According to ML-r2SCAN, Ag6 Cr5 Pd9 Ti12 Zr8 (R3m, No. 160) has a reflectance (650 nm) of 57.5 %.
According to ML-r2SCAN, MnP (Pnma) has a reflectance (650 nm) of 49.6 %.
At the ML-r2SCAN level, Ca2 Ir3 Rh1 Sb4 (Pmm2, No. 25) shows a reflectance (650 nm) of 53.5 %.
At the ML-r2SCAN level, Cu6 Rh4 Sc1 (P6̄m2, No. 187) shows a reflectance (650 nm) of 63.8 %.
According to ML-r2SCAN, In5 Pd1 Sn2 (Immm, No. 71) has a reflectance (650 nm) of 80.5 %.
According to ML-r2SCAN, C10 Ru1 Ti7 Zr2 (P312, No. 149) has a reflectance (650 nm) of 48.4 %.
According to ML-r2SCAN, titanium mononitride (TiN) (P2₁2₁2₁, No. 19) has a reflectance (650 nm) of 58.0 %.
At the ML-r2SCAN level, Cu5Ti (Cmmm) shows a reflectance (650 nm) of 57.8 %.
At the ML-r2SCAN+rVV10 level, Au1 Bi2 Pd1 (P4/nmm, No. 129) shows a reflectance (650 nm) of 66.5 %.
According to ML-r2SCAN, Y4MgGa3 (R-3m) has a reflectance (650 nm) of 59.1 %.
According to ML-r2SCAN, Hf3 La4 Mg3 Pd2 (R3̄, No. 148) has a reflectance (650 nm) of 62.7 %.
At the ML-r2SCAN level, Nb1 Si2 Ta2 (C2/m, No. 12) shows a reflectance (650 nm) of 53.9 %.
At the ML-r2SCAN level, Au4 In2 Ir1 (I4/mmm, No. 139) shows a reflectance (650 nm) of 58.0 %.
According to ML-r2SCAN, zirconium thallium carbide (Zr₂TlC) (R3̄m, No. 166) has a reflectance (650 nm) of 52.4 %.
At the ML-r2SCAN level, B7 C6 Ca8 La3 Ru1 (P6̄, No. 174) shows a reflectance (650 nm) of 38.4 %.
According to ML-r2SCAN, TbNiSb2 (P4/nmm) has a reflectance (650 nm) of 50.9 %.
At the ML-r2SCAN level, Al1 Mg8 Pd2 (C2/m, No. 12) shows a reflectance (650 nm) of 79.5 %.
According to ML-r2SCAN, In1 Ru3 Zr2 (P4/mmm, No. 123) has a reflectance (650 nm) of 50.7 %.
At the ML-r2SCAN level, CaTlCoAl (F-43m) shows a reflectance (650 nm) of 63.3 %.
According to ML-r2SCAN, Ba2 Ru2 Zn3 (C2/m, No. 12) has a reflectance (650 nm) of 54.1 %.
According to ML-r2SCAN, Co1 Sc6 Sn2 (P6̄2m, No. 189) has a reflectance (650 nm) of 46.4 %.
According to ML-r2SCAN, Pd2Co2Al (P422) has a reflectance (650 nm) of 62.7 %.
According to ML-r2SCAN, Au1 In1 N2 W4 (P6̄m2, No. 187) has a reflectance (650 nm) of 57.1 %.
According to ML-r2SCAN, Cu4 Ge4 Mg1 Sc2 (Immm, No. 71) has a reflectance (650 nm) of 50.7 %.